Estimated by a model fitted to DFT

We ran estimated DFT-HSE06 on the Mg<sub>C</sub>-Ge<sub>Si</sub> associate in 4H-carborundum (remark: shallow levels aren't counted) and found that its (+3/+2) triple donor level above the valence band is 0.02 eV.